Within ML-DFT (r2SCAN), the (213) face of Ag2HfO3 [I4/mmm] is found to have a surface energy of 0.70 J/m².

The (201) face of Tm2Cu2In [P4/mbm] was studied in ML-DFT (r2SCAN), where its surface energy equals 1.25 J/m².

The (10-1) face of Rb2Sn2S5 [C2/c] was studied in ML-r2SCAN+rVV10, where its surface energy equals 0.31 J/m².

Within ML-r2SCAN+rVV10, the (010) face of SrScGaTe4 [Pbcm] is found to have a surface energy of 0.48 J/m².